Estimates, from a fitted model

# ML-estimated formation enthalpy [eV/atom]; ML-estimated modulus of elasticity [GPa]; ML-estimated mean atomic volume [Å³ per atom]; ML-estimated melting point [kelvin]; ML-estimated bulk modulus B [GPa]
As0.9958Se0.0042: 0.00 76 21.9 850 39.7
Rb2SnBr4: -1.50 16 38.7 710 11.7
DyFeSe3: -1.23 76 21.7 1400 66
BiSeCl: -0.67 32 27.4 800 30.0
Br4Ir: -0.32 21 28.5 510 14.6
HoBrO: -3.29 69 19.86 1700 46.6
Ni3As: -0.32 150 11.69 1200 177
Ag3NO3W: -0.79 35 14.99 960 60
Ca2Te2NF5: -2.52 41 18.70 910 34.3
YGe2: -0.66 90 20.6 1400 76
Hf5Pb3: -0.36 110 22.6 1900 103
K4BaH6: -0.38 28 21.6 880 17.0
ZnMo2O7: -1.90 45 15.37 930 25.8
Ba2Ho2O5: -3.50 130 17.49 2200 104
Li16.42Si3.6Ga0.4: -0.25 50 15.94 910 28.4
TbBrO: -3.27 70 20.0 1700 47.8
thallous triiodide (TlI3) (Pnma, orthorhombic): -0.35 15 41.2 480 10.9
Cd2N6: 0.53 42 14.73 660 38.6
SrP3Pb12: -0.15 38 29.1 690 39.4
Sc6SO12: -3.46 180 11.49 2100 164
Ti2Mn5Cr2Se12S4: -0.84 67 20.3 1200 48.9
VH5: 0.07 46 7.54 410 24.3
BaH12Cl2O6: -1.31 27 11.14 540 22.3
Sc2Sn2O7: -2.85 270 11.59 2100 206
SmSClO3: -2.44 54 17.27 1100 45.6
AlHI4: -0.59 11 38.3 400 7.8
Li2Ge3HN5: -0.46 160 10.96 1300 93
Y2ErCo2ClO7: -2.79 140 13.07 1800 129
FeBi2 (Pnnm): 0.13 69 23.6 820 59
TiRu2: -0.33 210 14.60 2000 247
V3Hf2Ru: -0.27 150 16.41 2000 172
SrNb2B2O9 (Cmc21, orthorhombic): -2.93 140 12.29 1500 83